| Formula | Method | Remark | Formation energy [eV/atom] |
|---|---|---|---|
| Co₀.₆₄Ta₀.₁₁B₀.₂₅ metallic glass | ML-r2SCAN meta-GGA | a learned potential made the glass | -0.05 |
| a-Ge₀.₃₁Sb₀.₁₇Se₀.₅₂ | ML-r2SCAN+rVV10 | a learned potential made the glass | -0.13 |
| a-Si₀.₆₉La₀.₁₇Nb₀.₁₄O₁.₉₈ | ML-r2SCAN+rVV10 | a learned potential made the glass | -3.09 |
| a-Hf₀.₅₃Nb₀.₃Ta₀.₁₇O₂.₂₃ | ML-r2SCAN+rVV10 | a learned potential made the glass | -3.32 |
| a-Hf₀.₅₁Ta₀.₃₇Si₀.₁₂O₂.₁₉ | ML-r2SCAN+rVV10 | a learned potential made the glass | -3.35 |
| a-La₀.₃₉Si₀.₃₈Al₀.₂₃O₁.₆₉ | ML-r2SCAN+rVV10 | a learned potential made the glass | -3.39 |
| a-In₀.₇₂Ga₀.₁₇P₀.₁₁O₁.₆₁ | ML-r2SCAN+rVV10 | a learned potential made the glass | -1.94 |
| a-In₀.₉₃Mg₀.₀₇O₁.₄₇ | ML-r2SCAN+rVV10 | a learned potential made the glass | -1.83 |
| amorphous lutetium tungsten zirconium oxynitride (W/(Lu+W+Zr) = 0.19, Zr/(Lu+W+Zr) = 0.15, N/(N+O) = 0.34) | ML-r2SCAN+rVV10 | a learned potential made the glass | -2.77 |
| amorphous aluminum boron oxynitride (B/(Al+B) = 0.11, N/(N+O) = 0.25) | ML-r2SCAN+rVV10 | a learned potential made the glass | -2.63 |
| amorphous Mg55Sr45 oxynitride with 50% N | ML-r2SCAN+rVV10 | a learned potential made the glass | -1.73 |
| amorphous Ge43Si33Se24 | ML-r2SCAN+rVV10 | a learned potential made the glass | 0.02 |
| amorphous As8Ge5Te87 | ML-r2SCAN+rVV10 | a learned potential made the glass | 0.12 |
| a-As₀.₄₁Te₀.₄₉Se₀.₁ | ML-r2SCAN+rVV10 | a learned potential made the glass | 0.10 |
| a-Sn₀.₁₆Ge₀.₀₄Sb₀.₀₃Te₀.₇₇ | ML-r2SCAN+rVV10 | a learned potential made the glass | 0.02 |
| amorphous Ti64Hf25Al6Zr5 oxide | ML-r2SCAN+rVV10 | a learned potential made the glass | -3.43 |